{"formula": "C9H10N4O", "sg": "P-1", "xc": "ML-r²SCAN+rVV10", "hole effective mass [m_e]": 7.5}
{"formula": "LaSb3O9", "sg": "P21/m", "xc": "ML-r²SCAN", "hole effective mass [m_e]": 4.4}
{"formula": "crystalline Hf3NbC4 on amorphous ZrO2 with 7 O/nm² between them", "xc": "ML-r²SCAN", "remark": "a learned potential made the glass", "unrelaxed work of adhesion [J/m²]": 3.28}
{"formula": "Ca23GeSb8B8O24", "sg": "P3", "xc": "ML-HSE06", "predicted VBM–CBM gap [eV]": 1.43}
{"formula": "Au40TlRb32Fr7", "sg": "Pnn2", "xc": "ML-r²SCAN", "electron band mass [m_e]": 0.49}
{"formula": "amorphous Si53Al28Ta19 oxide", "xc": "ML-r²SCAN", "remark": "a learned potential made the glass", "static dielectric constant": 6.08}
{"formula": "Pt", "sg": "P63/mmc", "case": "dilute S solute", "xc": "ML-r²SCAN", "solution energy relative to the elemental solute [eV]": 1.49}
{"formula": "NbMn4C3Si2", "sg": "R-3m", "xc": "ML-r²SCAN", "predicted VBM–CBM gap [eV]": 0.00}
{"formula": "NiO", "sg": "P6/mmm", "case": "(21-30) face", "xc": "ML-r²SCAN+rVV10", "VBM depth below vacuum [eV]": 4.87}
{"formula": "Si3Sb2O12", "sg": "Pmm2", "xc": "ML-r²SCAN+U", "predicted VBM–CBM gap [eV]": 2.80}
{"formula": "Zr3Li12Se3O11", "sg": "P-1", "case": "(-1 1 1) face", "xc": "ML-r²SCAN", "VBM depth below vacuum [eV]": 4.02}
{"formula": "AgNbBa2", "sg": "Imm2", "xc": "ML-r²SCAN", "predicted VBM–CBM gap [eV]": 0.00}
{"formula": "Sc2SiGe6O13", "sg": "P42/mbc", "xc": "ML-r²SCAN", "hole effective mass [m_e]": 2.10}
{"formula": "Fe3Ni4", "sg": "R-3m", "case": "(02-21) face", "xc": "ML-PBEsol", "specific surface energy [J/m²]": 2.65}
{"formula": "ScLaSe3", "sg": "Pnma", "xc": "ML-r²SCAN+rVV10", "hole effective mass [m_e]": 0.52}
{"formula": "ordered Si0.5Sn0.5As", "sg": "C2/m", "case": "(2 0 -1) face, from the bulk band edges", "xc": "ML-HSE06", "VBM depth below vacuum [eV]": 4.79}
{"formula": "Mn3Ni/a-HfO2, with 4.5 O/nm² at the interface", "xc": "ML-r²SCAN", "remark": "a learned potential made the glass; this method failed a lab check", "metal gate effective work function [eV]": 4.61}
{"formula": "Ag2PrSi2", "sg": "I4/mmm", "xc": "ML-PBEsol", "elastic shear modulus [GPa]": 61}
{"formula": "CuPt2Cr", "sg": "R-3m", "xc": "ML-r²SCAN", "orientation-averaged linear expansion coefficient α(300 K) [10⁻⁶/K]": 10.7}
{"formula": "Im-3m Na(110)/Ia-3 Mg3P2(110) interface", "xc": "ML-r²SCAN+rVV10", "remark": "this method failed a lab check", "work of interfacial separation [J/m²]": 0.77}
{"formula": "BiKP4O12", "sg": "P21", "xc": "ML-r²SCAN", "elastic shear modulus [GPa]": 27.3}
{"formula": "Pb9Sn3Ca4Cl32", "sg": "C2", "xc": "ML-r²SCAN+rVV10", "electron band mass [m_e]": 1.41}
{"formula": "Ga7In2Nb3Hf6", "sg": "Cmcm", "xc": "ML-r²SCAN", "predicted VBM–CBM gap [eV]": 0.00}
{"formula": "Si0.425C0.575:H glass (27 at.% H, 2.104 g/cc)", "xc": "ML-r²SCAN", "remark": "a learned potential made the glass", "static dielectric constant": 7.25}
{"formula": "amorphous SiO2/HfO2 with an oxide layer of 75% Ge and 25% Nd", "xc": "ML-r²SCAN", "remark": "a learned potential made the glass; this method failed a lab check; the HfO2 is largely crystalline", "shift in threshold voltage [V]": -0.201}
{"formula": "normal spinel Ga2CoO4", "xc": "ML-r²SCAN+U", "ΔHf [eV per atom]": -1.96}
{"formula": "Bi(0001) on Hf-ended SrHfO3(101) (orthorhombic perovskite structure)", "xc": "ML-r²SCAN+rVV10", "remark": "this method failed a lab check", "work of separation (WoS) [J/m²]": 0.45}
{"formula": "CrCa6N5", "sg": "C2/c", "xc": "ML-r²SCAN", "hole effective mass [m_e]": 8.2}
{"formula": "3C-AlN", "case": "Ta_Al", "xc": "an ML model of the study of a defect (r²SCAN, against HSE06's band edges)", "remark": "further charges may be stable", "defect formation energy at mid-gap under the most favorable growth conditions [eV]": 1.04}
{"formula": "Fm-3m Au(111) contact on F-43m GaP(110)", "xc": "ML-r²SCAN+rVV10 with HSE06 band edges", "remark": "this method failed a lab check", "electron barrier height [eV]": 1.34}
{"formula": "Ga12HgCs4Sb6P4", "sg": "R-3", "xc": "ML-r²SCAN", "predicted VBM–CBM gap [eV]": 0.46}
{"formula": "Th2LaSi2Ge4", "sg": "P6/mmm", "xc": "ML-r²SCAN", "predicted VBM–CBM gap [eV]": 0.00}